Approximate values: calculated results with some random noise added.

The predicted E_c − ε(+/0) for In_Sn-Hᵢ in cassiterite (stannic oxide), using approximate HSE06, is about 2.55 eV.
The metastable E_c − ε(2+/+) for Cd_Ga-P_N in hexagonal gallium(III) nitride (remark: Cd_Ga–P_N can rearrange into a lower defect), according to approximate HSE06, is 2.9 eV.
In this work, the migration barrier ΔE_m in all three dimensions (upper limit) for vacancy-mediated Fe diffusion on the Al sublattice in θ-aluminium oxide (C2/m, monoclinic, q=-3, unpaired electrons: 5) at the approximate r2SCAN level is about 2.7 eV.
With the approximate r2SCAN+rVV10 with HSE06 band edges functional, the valence-band offset (PrOBr minus MgMoN₂) for MgMoN₂(101̄2) [P6₃/mmc] covered by PrOBr(001) [P4/nmm] (remark: 4f levels left out) works out to about -3.31 eV.
The approximate HSE06 number for the shift in the band lineup of Ge with respect to Si of substitutional Sn on Ge or Si sites at the Ge/Si(111) interface (1.95×10¹⁴ atoms/cm²) is 0.01 eV.
For the conduction-band offset (AlAs minus Ta₂O₅) for Ta₂O₅(100) [C2/c] covered by AlAs(110) [F4̄3m], the approximate r2SCAN+rVV10 with HSE06 band edges value is 0.81 eV.
If you need the change in the band discontinuities ΔE_v and ΔE_c (In₀.₂₅Ga₀.₇₅N minus GaN) for In₀.₂₅Ga₀.₇₅N on (0001) GaN with As substitution for N at the interface (2.85×10¹⁴ atoms/cm²), approximate HSE06 gives about -0.12 eV.
System: the Σ5(310) Cu GB interstitially co-doped with S at position 1 and O at position 2; functional: approximate r2SCAN; grain boundary segregation energy per defect: -1.4 eV.
Note that the approximate r2SCAN dopant energy in bulk In₀.₂₅Ga₀.₇₅N relative to bulk GaN for an interstitial copper atom at the interface of In₀.₂₅Ga₀.₇₅N grown on (0001)-oriented GaN (2.85×10¹⁴ atoms/cm²) is about -0.53 eV.
With exchange and correlation described by approximate HSE06, the segregation energy from bulk GaAs for an interstitial copper atom at the interface of In₀.₅Ga₀.₅P grown on (001)-oriented GaAs (1.56×10¹⁴ atoms/cm²) is about -0.04 eV.
Question: For a substitutional Zn impurity (Al or Ga site) at the Al₀.₂₅Ga₀.₇₅As/GaAs(001) interface (0.78×10¹⁴ atoms/cm²), what is the segregation energy from bulk GaAs in approximate r2SCAN? Answer: 0.0 eV.
Density functional theory with approximate HSE06 + SOC puts the change in electron Schottky barrier height for gallium replacing germanium at site 1 (surrounded by 1 Ti and 4 Ge) in atomic plane 1 of sample 1 of an amorphous Ti₀.₅₀Ge₀.₅₀ contact on germanium at 0.0 eV.
In approximate HSE06, the metastable E_c − ε(0/−) associated with N_O-Y_Zr in HZO (HfZrO₄) (Pc, monoclinic, alloy with ordered site occupancy) is about 3.83 eV.
This section concerns a-Ni₀.₅₀Si₀.₅₀/Si interface model 3 with Se_Si in plane 1 (site 1, 4 Si in the first shell), whose change in electron Schottky barrier height in approximate r2SCAN (VASP, relaxed) is about -0.61 eV.
The ε(−/3−) − E_v that approximate HSE06 assigns to O_N-Oᵢ in beta-silicon nitride is about 5.46 eV.
We report the approximate r2SCAN relative energy (Ga site in bulk-like In₀.₅Ga₀.₅As vs. main interface site) for substitutional B on the Al, Ga or In site at the In₀.₅Al₀.₅As/In₀.₅Ga₀.₅As(001) heterointerface (1.44×10¹⁴ atoms/cm²) as -0.08 eV.
Within the approximate r2SCAN approximation, the grain boundary segregation energy per defect for a Σ11(113) grain boundary in Cu with C at interstitial site 1 (2-fold supercell) takes the value about -0.9 eV.
The metastable ε(−/2−) − E_v for B_Si-Kᵢ in low quartz (silicon dioxide) (remark: the host may rearrange around B_Si–K_i(-2); some electrons of B_Si–K_i(-2) may be the host's own), according to approximate HSE06, is 5.46 eV.
